crystal & symmetry & system & functional & remark & result \\
\hline
ThOSe(001)/SiB3(010) heterojunction, lattice match 2 & - & - & ML-r2SCAN+rVV10 with HSE06 band edges & - & Ev(ThOSe) - Ev(SiB3) -0.1 eV \\
glassy La17.7Si16.6Y3.4O57.3N5 & - & - & an ML model of a learned potential & - & density (d) 4.8 g/cm³ \\
amorphous Si85Sc13N2 at 2.311 g/cm³ & - & - & ML-r2SCAN+rVV10 & a learned potential made the glass & energy of formation 0.0 eV atom⁻¹ \\
β-Al0.5Ga1.5O3/β-Al1.25In0.25Ga0.5O3 on β-Al0.5In0.25Ga1.25O3(−201) & - & - & an ML model of a dielectric-dependent hybrid + SOC & this method failed a lab check & Ev(β-Al0.5Ga1.5O3) - Ev(β-Al1.25In0.25Ga0.5O3) 0.1 eV \\
BaSr2O3 (10-14) & R-3m, No. 166 & from the bulk band edges & ML-r²SCAN & - & valence band maximum below the vacuum level 3.6 eV \\
InGaSb2 covered by amorphous Hf0.6Zr0.4O2 & - & - & ML-r2SCAN with hybrid band edges & a learned potential made the glass; this method failed a lab check & conduction band offset (Hf0.6Zr0.4O2 relative to InGaSb2) 2.7 eV \\
Li4OF2 & R-3m, No. 166 & - & ML-r²SCAN & - & ε(0) 7 \\
interface of GaAs with GaAsSb (37.5% Sb), pseudomorphic on AlAs0.4375P0.5625(001) & - & - & ML-HSE06 + SOC & this method failed a lab check & Ev(GaAs) - Ev(GaAs0.625Sb0.375) -0.6 eV \\